Approximate values from a learned model for known or invented materials (not simulated directly).

We ran ML-r²SCAN on orthorhombic Al1 Cr4 Ga3 Mn8 (Cmcm) and found that its interband ε2 (0.5 eV) is 48.
We ran ML-r²SCAN on hexagonal Co7 W1 (P-6m2) and found that its interband ε2 (0.5 eV) is 73.
We ran ML-r²SCAN on orthorhombic Mo6 Ta1 V1 (Cmmm) and found that its interband ε2 (0.5 eV) is 44.0.
When trigonal Ga6 Hf3 Sc3 Ti2 (P3m1) is calculated with ML-r²SCAN, the interband ε2 (0.5 eV) is 53.
When tetragonal Ge29 Ni2 Sc20 Tm7 (I4) is calculated with ML-r²SCAN, the interband ε2 (0.5 eV) is 59.
We ran ML-r²SCAN on Pd2RhTe2 (Ibam) and found that its interband ε2 (0.5 eV) is 48.
When tetragonal Ge1 Pt2 Si1 Y1 (P4/nmm) is calculated with ML-r²SCAN, the interband ε2 (0.5 eV) is 49.
When tetragonal Al5 Pd1 Sr1 (P4/mmm) is calculated with ML-r²SCAN, the interband ε2 (0.5 eV) is 27.1.
We ran ML-r²SCAN on hexagonal Sc4 Ti3 (P6_3/m) and found that its interband ε2 (0.5 eV) is 50.
When monoclinic Mg1 W1 (P2_1/m) is calculated with ML-r²SCAN, the interband ε2 (0.5 eV) is 35.7.
When hexagonal Ca3 Pb3 Sr2 (P6_3/mcm) is calculated with ML-r²SCAN, the interband ε2 (0.5 eV) is 15.8.
When cubic Pt6 Ti1 (P2_13) is calculated with ML-r²SCAN, the interband ε2 (0.5 eV) is 114.